Rough figures, taken from calculations and perturbed at random

| Formula | System | Functional | Binding energy E$_b$ ($\mathrm{Mg_{C}}^{-}$ + $\mathrm{N_{C}}^{+}$ -> ($\mathrm{Mg_{C}}$-$\mathrm{N_{C}}$)$^{0}$, energy released on pairing) [eV] |
|---|---|---|---|
| diamond (C) | Mg on a lattice site adjacent to N on a lattice site | approximate HSE06 | 3.76 |